| crystal | symmetry | system | theory | remark | ΔH_f (E_F = E_VBM + E_g/2) [eV] |
|---|---|---|---|---|---|
| TmAcO₃ | Pnma, No. 62 | Sr_Ac defect, under the most favorable growth conditions for the defect | ML-r²SCAN with HSE06 band edges | further charges may be stable | -1.0 |
| Zn₂As₂O₇ | C2/c, No. 15 | Cl_O defect, under the most favorable growth conditions for the defect | ML-r²SCAN with HSE06 band edges | further charges may be stable | 1.2 |